Approximate values: calculated results with some random noise added.

Here the lowest energy found relative to the nearest pair (charge +2, 6.11 Å apart) for the Cl_{Te}–Cl_{Te} pair in zinc-blende ZnTe is given by approximate r2SCAN meta-GGA as 0.11 eV.
For Sn on Ge's site next to Sn on Ge's site in diamond-cubic Ge (Fd-3m), approximate r2SCAN meta-GGA gives the lowest energy found relative to the nearest pair (charge 0, 4.71 Å apart) as about -0.18 eV.
We report the approximate r2SCAN meta-GGA lowest energy found relative to the nearest pair (charge +3, 4.84 Å apart) for La on Sr's site next to a vacancy of O in tetragonal SrTiO3 (I4/mcm) (remark: sensitive to the host's soft mode; the perfect host can distort, which the reference lacks) as about 0.5 eV.
This section concerns the N_{O}–Sc_{Zr} pair in m-zirconium oxide, whose lowest energy found relative to the nearest pair (charge -2, 4.52 Å apart) in approximate r2SCAN meta-GGA is about -0.07 eV.
The lowest energy found relative to the nearest pair (charge -2, 3.96 Å apart) that approximate r2SCAN meta-GGA assigns to the N_{S}–Nb_{W} pair in 2H-tungsten disulphide (P63/mmc) is -0.3 eV.
In approximate r2SCAN meta-GGA, the lowest energy found relative to the nearest pair (charge -3, 4.2 Å apart) associated with the C_{O}–Y_{Hf} pair in ordered Hf0.5Zr0.5O2 (Pc, ordered mixed crystal) is about -0.55 eV.
According to approximate r2SCAN meta-GGA, the lowest energy found relative to the nearest pair (charge +1, 3.86 Å apart) for the Mg_{Al}–V_{O} pair in alpha-aluminium oxide (R-3c) equals about 0.5 eV.
According to approximate r2SCAN meta-GGA, the lowest energy found relative to the nearest pair (charge -2, 3.73 Å apart) for the C_{N}–Zn_{Ga} pair in wurtzite gallium(III) nitride equals about -0.5 eV.
For reference, the approximate r2SCAN meta-GGA lowest energy found relative to the nearest pair (charge -1, 4.56 Å apart) for the Nb_{Zr}–Sr_{Zr} pair in monoclinic zirconium oxide is 0.35 eV.
